Estimates, from a fitted model

Columns: ML-estimated Debye temperature [K]; ML-estimated formation enthalpy [eV/atom]; ML-estimated point of fusion [K]
RhLaAsO 307, -2.1, 1786
AuLi 202, -0.48, 1096
CdI 123, -0.51, 691
LaSe<sub>4</sub>Ge<sub>12</sub> 246, -0.32, 940
Au<sub>2</sub>InV 154, -0.14, 1203
Bi<sub>5</sub>Ga<sub>4</sub>Ba<sub>5</sub> 154, -0.76, 1122
Ce<sub>2</sub>P<sub>2</sub>Pb 226, -1.3, 1777
Zr2Ni0.2Fe0.8 (I4/mcm) 248, -0.23, 1342